Surrogate-model predictions for real and hypothetical materials:

Formula	Space group	Case	Theory	Result
orthorhombic SnMgAg2S4	Pmn21, #31	300 K	ML-r2SCAN+rVV10	heat-capacity-weighted anharmonic phonon linewidth as a percentage of frequency 4.19
AgB2PTe2	I-4m2	-	ML-r2SCAN and r2SCAN+rVV10	electronic polarisability 20.4 Å³ per formula unit
triclinic Al7Y8SbO24	P-1, #2	-	ML-r2SCAN	second-order elastic constant C33 334 GPa
orthorhombic GaFeMgO4	Imma, #74	-	ML-r2SCAN+U shifted to the HSE06 gap	589 nm refractive index 1.99